Estimates, from a fitted model

Columns: ML-estimated highest phonon frequency [cm-1]; ML-estimated linear thermal expansion coefficient [10⁻⁶/K]; ML-estimated heat of formation [eV atom⁻¹]
C₂MgO₆Sr, 1472 15.6 -2.43
CrGe₂S₄, 402 14.4 -0.55
AsGaMoO₇, 1067 11.1 -1.79
Sr3Li4Si2N6, 898 12.5 -1.07
As₆Cr₃Li₃Nd₃S₂₂, 456 14.2 -0.93
Cs₃O₃₂Ru₉Te₄, 799 9.4 -1.27
Cl₆K₂Tc, 355 33.1 -1.61
Gd₆O₂₂Re₃Sm₂Ti₂, 793 7.5 -3.17
K₄CdN₀.₀₂P₁.₉₈ (R3̄m), 375 29.3 -0.45
InSbTa₂, 231 8.9 -0.15
Si₀.₈Ga₀.₂, 485 6.0 0.02
Na₁.₁₈₄Li₀.₇Ni₀.₀₃₈₄O (Fm3̄m), 502 25.2 -1.63
LiYbBe4Ge2O10, 1075 6.2 -2.79
O₄PtTi, 805 5.2 -1.91
Cs₂MnTe₄, 235 28.9 -0.77
DyORuV, 502 9.4 -1.57
YbBeSi4N7, 1123 4.1 -1.46
RbAsAuCl7, 432 32.1 -0.93
Cu₂MnSnTe₄ (Pmn2₁), 213 8.5 -0.26
H₁₂N₇Si, 3656 27.9 -0.34
Br₄Rb₂V, 218 31.7 -1.71
Ta5Ga1.6Ge1.4, 319 7.8 -0.35
AgLaO₈W₂, 909 9.6 -2.37
CoO₂Rb, 698 17.3 -1.47
Ca₂CoTe₀.₂₅W₀.₇₅O₆, 805 11.5 -2.54
Cl8Cs2K2Re, 323 32.2 -1.79
Fe₃GdO₁₂Y₄ (R32), 681 9.1 -3.09
Na2CdGeI2Br4, 218 28.8 -1.07
PrHo3O6, 618 8.9 -3.87
AsO₄Sc (I4₁/amd), 924 6.2 -2.58
Sb₂Se₀.₂₇S₂.₇₃, 327 18.7 -0.28
Tl₀.₃Sn₀.₇, 114 20.9 -0.02